single-layer InSe supported on Os(0001)
functional: ML-r2SCAN+rVV10 with HSE06 band edges
remark: this method failed a lab check
electron barrier: 0.74 eV

single-layer BiOBr supported on TaS2
functional: ML-r2SCAN+rVV10 with HSE06 band edges
remark: this method failed a lab check
electron barrier: 1.23 eV

single-layer InSe supported on Os(10-10)
functional: ML-r2SCAN+rVV10 with HSE06 band edges
remark: this method failed a lab check
electron barrier: 1.02 eV

single-layer MoSi2N4 supported on TiS2
functional: ML-r2SCAN+rVV10 with HSE06 band edges
remark: this method failed a lab check
electron barrier: 1.94 eV

single-layer WS2 supported on HfN(100)
functional: ML-r2SCAN+rVV10 with HSE06 band edges
remark: this method failed a lab check
electron barrier: 0.29 eV

single-layer GaSe supported on PdTe2
functional: ML-r2SCAN+rVV10 with HSE06 band edges
remark: this method failed a lab check
electron barrier: 1.32 eV

single-layer ZrNCl supported on TaN(110)
functional: ML-r2SCAN+rVV10 with HSE06 band edges
remark: this method failed a lab check
electron barrier: -0.21 eV

single-layer GaS supported on VTe2
functional: ML-r2SCAN+rVV10 with HSE06 band edges
remark: this method failed a lab check
electron barrier: 1.23 eV

monolayer TiS3 on AuIn2(111)
functional: ML-r2SCAN+rVV10 with HSE06 band edges
remark: this method failed a lab check
electron barrier: 0.17 eV

monolayer BiOCl on Ni(111)
functional: ML-r2SCAN+rVV10 with HSE06 band edges
remark: this method failed a lab check
electron barrier: -0.33 eV

single-layer PbI2 supported on Pd(111)
functional: ML-r2SCAN+rVV10 with HSE06 band edges
remark: this method failed a lab check
electron barrier: 0.66 eV

single-layer MoTe2 supported on Zn(0001)
functional: ML-r2SCAN+rVV10 with HSE06 band edges
remark: this method failed a lab check
electron barrier: 0.49 eV

monolayer SnS on W(110)
functional: ML-r2SCAN+rVV10 with HSE06 band edges
remark: this method failed a lab check
electron barrier: 0.90 eV

monolayer PtSe2 on TaSe2
functional: ML-r2SCAN+rVV10 with HSE06 band edges
remark: this method failed a lab check
electron barrier: 1.29 eV

single-layer MoS2 supported on W(111)
functional: ML-r2SCAN+rVV10 with HSE06 band edges
remark: this method failed a lab check
electron barrier: 0.72 eV

single-layer HfS2 supported on ZrC(100)
functional: ML-r2SCAN+rVV10 with HSE06 band edges
remark: this method failed a lab check
electron barrier: 0.22 eV

single-layer HfS2 supported on Pb(100)
functional: ML-r2SCAN+rVV10 with HSE06 band edges
remark: this method failed a lab check
electron barrier: 0.26 eV

single-layer Bi2Se3 supported on Pd(110)
functional: ML-r2SCAN+rVV10 with HSE06 band edges
remark: this method failed a lab check
electron barrier: -0.43 eV

single-layer PtS2 supported on VTe2
functional: ML-r2SCAN+rVV10 with HSE06 band edges
remark: this method failed a lab check
electron barrier: 0.74 eV

monolayer PbI2 on Cr(100)
functional: ML-r2SCAN+rVV10 with HSE06 band edges
remark: this method failed a lab check
electron barrier: 1.20 eV

single-layer ZrNCl supported on Bi(0001)
functional: ML-r2SCAN+rVV10 with HSE06 band edges
remark: this method failed a lab check
electron barrier: 0.19 eV

monolayer HfSe2 on Cu(100)
functional: ML-r2SCAN+rVV10 with HSE06 band edges
remark: this method failed a lab check
electron barrier: 0.20 eV

single-layer PdS2 supported on Ir(111)
functional: ML-r2SCAN+rVV10 with HSE06 band edges
remark: this method failed a lab check
electron barrier: 0.75 eV

single-layer BiOBr supported on AuAl2(111)
functional: ML-r2SCAN+rVV10 with HSE06 band edges
remark: this method failed a lab check
electron barrier: -0.49 eV